{"compound": "Cs2AgIrF6(110) slab", "space_group": "Fm-3m", "method": "ML-r2SCAN", "specific surface energy [J m-2]": 0.49}
{"compound": "La3PdN(100) slab", "space_group": "P2/m", "method": "ML-r2SCAN", "specific surface energy [J m-2]": 0.68}